Estimates for ideal, clean interfaces

We ran surrogate r²SCAN+rVV10 on R3m NiS(11-20) on F-43m ZnS(100) (remark: this method failed a lab check: work of separation) and found that its ideal work of separation is 0.6 J m⁻². We ran surrogate r²SCAN+rVV10 on the TbTe(100) [Fm-3m]/KCuO2(010) [Cmcm] interface (remark: this method failed a lab check: work of separation) and found that its ideal work of separation is 1.1 J m⁻². When the HfN(100) [Fm-3m]/LiCl(100) [Fm-3m] interface is calculated with surrogate r²SCAN+rVV10 (remark: this method failed a lab check: work of separation), the ideal work of separation is 0.6 J m⁻². We ran surrogate r²SCAN+rVV10 on the Pt(100) [Fm-3m]/MnTiO3(0001) [R-3] interface (remark: this method failed a lab check: work of separation) and found that its ideal work of separation is 1.3 J m⁻². When the ZrSi(010) [Cmcm]/GaAs(100) [F-43m] interface is calculated with surrogate r²SCAN+rVV10 (remark: this method failed a lab check: work of separation), the ideal work of separation is 1.8 J m⁻². We ran surrogate r²SCAN+rVV10 on the KBr(100) [Fm-3m]/CaMg2Bi2(10-11) [P-3m1] interface and found that its ideal work of separation is 0.3 J m⁻². When the Hf3Te2(001) [I4/mmm]/Mg4Nb2O9(0001) [P-3c1] interface is calculated with surrogate r²SCAN+rVV10 (remark: this method failed a lab check: work of separation), the ideal work of separation is 0.4 J m⁻². We ran surrogate r²SCAN+rVV10 on the Cu2CdGeS4(010) [Pmn2_1]/ZnS(10-10) [P6_3mc] interface and found that its ideal work of separation is 0.6 J m⁻². When CuAu(101) deposited on orthorhombic perovskite-structured LaGaO3(010) is calculated with surrogate r²SCAN+rVV10 (remark: this method failed a lab check: a work of adhesion's change between two substrates), the ideal work of separation is 1.6 J m⁻². When the Ta5B6(010) [Cmmm]/SnO(001) [P4/nmm] interface is calculated with surrogate r²SCAN+rVV10 (remark: this method failed a lab check: work of separation), the ideal work of separation is 1.4 J m⁻². When the FeRh(100) [Pm-3m]/SrSi6N8(100) [Imm2] interface is calculated with surrogate r²SCAN+rVV10 (remark: this method failed a lab check: work of separation), the ideal work of separation is 2.9 J m⁻². We ran surrogate r²SCAN+rVV10 on CuPd(110) deposited on TaN(11−20) (ε-TaN type) (remark: this method has passed no lab check, and failed one on pairs that react) and found that its ideal work of separation is 2.2 J m⁻². We ran surrogate r²SCAN+rVV10 on the SrNbO3(100) [Pnma]/Ga(001) [Cmce] interface and found that its ideal work of separation is 1.7 J m⁻². We ran surrogate r²SCAN+rVV10 on Pm-3m LaPb3(111) on Pnnm Ti2Se(010) and found that its ideal work of separation is 1.9 J m⁻². When the CoSi2(111) [Fm-3m]/ZnCl2(010) [Pna2_1] interface is calculated with surrogate r²SCAN+rVV10 (remark: this method failed a lab check: work of separation), the ideal work of separation is 0.6 J m⁻². We ran surrogate r²SCAN+rVV10 on the SnSe(010) [Cmcm]/HoNiSb(110) [F-43m] interface and found that its ideal work of separation is 1.1 J m⁻². When P63/mmc AuSn(10-10) on Pnma AlO2H(100) is calculated with surrogate r²SCAN+rVV10 (remark: this method failed a lab check: work of separation), the ideal work of separation is 0.4 J m⁻². When the LaSb(100) [Fm-3m]/Ni5Ge3(100) [C2] interface is calculated with surrogate r²SCAN+rVV10, the ideal work of separation is 2.2 J m⁻². We ran surrogate r²SCAN+rVV10 on the CoGa3(111) [P4_2/mnm]/AcCl3(10-10) [P6_3/m] interface (remark: this method failed a lab check: work of separation) and found that its ideal work of separation is 0.4 J m⁻². When the HoRh(110) [Pm-3m]/Cu2O(110) [Pn-3m] interface is calculated with surrogate r²SCAN+rVV10 (remark: this method failed a lab check: work of separation), the ideal work of separation is 3 J m⁻². When the CoB(110) [Pnma]/WB2(10-12) [P6_3/mmc] interface is calculated with surrogate r²SCAN+rVV10, the ideal work of separation is 4.3 J m⁻². We ran surrogate r²SCAN+rVV10 on the In(001) [I4/mmm]/Sb2Se3(100) [Pnma] interface (remark: this method failed a lab check: work of separation) and found that its ideal work of separation is 0.4 J m⁻². We ran surrogate r²SCAN+rVV10 on the Nb3Ge(111) [Pm-3n]/Cu(100) [Fm-3m] interface and found that its ideal work of separation is 3.2 J m⁻². When Pnnm CuSe2(101) on Cmcm BaPd(010) is calculated with surrogate r²SCAN+rVV10, the ideal work of separation is 2.6 J m⁻².